interface between Mo₃Ca and amorphous SiO₂ by ML-DFT-r2SCAN (remark: a learned potential made the glass) => unrelaxed interfacial separation energy per unit area 2.26 J m-2
interface between crystalline TaN and amorphous HfSiO₄, with 2 O/nm² at the interface by ML-DFT-r2SCAN (remark: a learned potential made the glass) => unrelaxed interfacial separation energy per unit area 1.30 J m-2
interface between crystalline W₃Lu and amorphous Al₂O₃, with 2 O/nm² at the interface by ML-DFT-r2SCAN (remark: a learned potential made the glass) => unrelaxed interfacial separation energy per unit area 3.21 J m-2
interface between Lu₃Mo and amorphous SiO₂ by ML-DFT-r2SCAN (remark: a learned potential made the glass) => unrelaxed interfacial separation energy per unit area 3.11 J m-2